Rough figures, taken from calculations and perturbed at random

{"formula": "alpha-quartz SiO2", "case": "complex of Al on the Si site and an As_Si substitution", "xc": "approximate HSE06", "fixed-charge binding energy for Al_Si(-1) + As_Si(-1) → Al_Si–As_Si(-2) [eV]": -1.11}
{"formula": "bixbyite Y2O3", "case": "Hf on Y's site next to Hf on Y's site", "xc": "approximate HSE06", "binding energy for Hf_Y(0) + Hf_Y(+1) → Hf_Y–Hf_Y(+1) [eV]": 0.29}
{"formula": "crystalline InGaZnO4, with Ga and Zn ordered in rows", "case": "N on the O site beside a F_O substitution", "xc": "approximate HSE06", "neutral complex dissociation energy [eV]": 1.26}
{"formula": "diamond cubic Si", "sg": "Fd-3m", "case": "platinum atom occupying a silicon site next to an extra, interstitial lithium atom", "xc": "approximate HSE06", "energy gain upon Pt_Si(0) + Li_i(+1) → Pt_Si–Li_i(+1) [eV]": 0.08}
{"formula": "β-Ga2O3", "case": "Cl_O-S_O pair", "xc": "approximate HSE06", "binding energy of the neutral pair [eV]": 0.16}
{"formula": "polar orthorhombic HfO2", "case": "1NN complex of one C atom in place of a host O atom with substitutional C on the O site", "xc": "approximate HSE06", "remark": "a level of C_O–C_O may be missing", "pair binding energy (C_O(0) + C_O(+1) → C_O–C_O(+1)) [eV]": 5.49}
{"formula": "Hf0.5Zr0.5O2 in hafnia's polar orthorhombic form, with Hf and Zr in alternate (001) planes", "case": "C substituting for O in the first coordination shell of C occupying one O site", "xc": "approximate HSE06", "remark": "the host may rearrange around C_O(+4); a level of C_O–C_O may be missing", "binding energy for E_F pinned at mid-gap [eV]": 4.4}
{"formula": "zinc-blende SiGe", "sg": "F-43m", "case": "Si vacancy next to a Si vacancy, an ordered alloy", "xc": "approximate HSE06", "remark": "v_Si–v_Si(0) can rearrange into a lower defect; v_Si–v_Si can rearrange into a lower defect", "complex binding energy for total charge 0 [eV]": 1.12}
{"formula": "4H-SiC", "case": "nearest-neighbor pair of O at a C site and Mg substituting for Si", "xc": "approximate HSE06", "association energy for Mg_Si(-1) + O_C(+2) → Mg_Si–O_C(+1) [eV]": 2.98}
{"formula": "rutile SnO2", "sg": "P42/mnm", "case": "Nb substituting for Sn directly beside the Sn vacancy", "xc": "approximate HSE06", "remark": "Nb_Sn–v_Sn can rearrange into a lower defect; v_Sn can rearrange into a lower defect", "binding energy (positive if they attract) (Nb_Sn(+1) + v_Sn(-3) → Nb_Sn–v_Sn(-2)) [eV]": 3}
{"formula": "monoclinic ZrO2", "case": "Ca on Zr's site next to Ga on Zr's site", "xc": "approximate HSE06", "binding energy (positive if they attract) (Ca_Zr(-2) + Ga_Zr(-1) → Ca_Zr–Ga_Zr(-3)) [eV]": 0.51}
{"formula": "bixbyite In2O3", "sg": "Ia-3", "case": "missing indium atom next to interstitial fluorine", "xc": "approximate HSE06", "remark": "v_In–F_i(0) can rearrange into a lower defect; the host may rearrange around v_In–F_i(0); v_In–F_i can rearrange into a lower defect; F_i can rearrange into a lower defect", "energy released by the reaction v_In(0) + F_i(0) → v_In–F_i(0) [eV]": 1.19}
{"formula": "zinc-blende BAs", "case": "vacancy of As next to interstitial H", "xc": "approximate HSE06", "remark": "v_As–H_i can rearrange into a lower defect; v_As(+1) can rearrange into a lower defect", "binding energy (positive if they attract) (v_As(+1) + H_i(0) → v_As–H_i(+1)) [eV]": 3.57}
{"formula": "wurtzite GaN", "sg": "P63mc", "case": "first-neighbour pair formed by one Mg atom in place of a host Ga atom and the Cd-on-Ga substitution", "xc": "approximate HSE06", "fixed-charge binding energy for Cd_Ga(0) + Mg_Ga(-1) → Cd_Ga–Mg_Ga(-1) [eV]": -0.07}
{"formula": "zinc-blende AlAs", "case": "interstitial H and a single Si atom replacing Al on neighbouring sites", "xc": "approximate HSE06", "binding energy for all-neutral constituents [eV]": 2.51}
{"formula": "α-Al2O3", "case": "La on the Al sublattice with the Ca-on-Al substitution as its nearest neighbour", "xc": "approximate HSE06", "remark": "the host may rearrange around Ca_Al–La_Al(+1)", "fixed-charge binding energy for Ca_Al(0) + La_Al(+1) → Ca_Al–La_Al(+1) [eV]": 0.36}
{"formula": "wurtzite AlN", "sg": "P63mc", "case": "Ga on Al's site next to interstitial N", "xc": "approximate HSE06", "binding energy of the complex formed via Ga_Al(0) + N_i(+2) → Ga_Al–N_i(+2) [eV]": 0.62}
{"formula": "h-BN", "sg": "P63/mmc", "case": "one Mg atom in place of a host B atom and a single C atom replacing B side by side", "xc": "approximate HSE06", "binding energy in the neutral charge state [eV]": 3.55}
{"formula": "beta-Si3N4", "sg": "P63/m", "case": "nearest-neighbour configuration of substitutional Si on the N site and the P_Si substitutional defect", "xc": "approximate HSE06", "remark": "P_Si–Si_N(0) can rearrange into a lower defect; P_Si–Si_N can rearrange into a lower defect", "binding energy (positive if they attract) (between neutral defects) [eV]": 4.6}
{"formula": "wurtzite ZnO", "sg": "P63mc", "case": "F on O's site next to F on O's site", "xc": "approximate HSE06", "energy released by the reaction F_O(+1) + F_O(+1) → F_O–F_O(+2) [eV]": -0.38}
{"formula": "zinc-blende GaSb", "case": "nearest-neighbor pair of tellurium substituting for antimony and tellurium in place of one antimony atom", "xc": "approximate HSE06", "binding energy at E_F = the valence band's top [eV]": -0.22}
{"formula": "alpha-SnO", "case": "In on the Sn site paired with a vacant O site", "xc": "approximate HSE06", "binding energy, neutral complex from neutral partners [eV]": -0.09}
{"formula": "zircon-type ZrSiO4", "case": "substitutional aluminum on the silicon sublattice paired with phosphorus in place of one silicon atom", "xc": "approximate HSE06", "fixed-charge binding energy (q = 0) [eV]": 0.07}
{"formula": "diamond (C)", "case": "C interstitial as a nearest neighbour of Al on the C sublattice", "xc": "approximate HSE06", "remark": "Al_C–C_i(+3) has rearranged away from the named sites; Al_C–C_i(+3) may not be converged", "binding energy (positive if they attract) (Al_C(+1) + C_i(+1) + h⁺ → Al_C–C_i(+3)) [eV]": 4.65}